Estimates for ideal, clean interfaces

estimated r²SCAN+rVV10 gives tetragonal MnGa(001) grown on tetragonal AgGaSe2(110) (remark: this method failed a lab check: work of separation) a work of separation of 2 J/m².

estimated r²SCAN+rVV10 gives fcc Rh(111) grown on cubic RuSi(100) (remark: this method failed a lab check: work of separation) a work of separation of 4.5 J/m².

estimated r²SCAN+rVV10 predicts that hcp Lu(0001) grown on CsCl-type SmRh(111) has a work of separation of 3.4 J/m².

estimated r²SCAN+rVV10 predicts that orthorhombic V6Si5(010) grown on cubic TaIr3(100) has a work of separation of 5.5 J/m².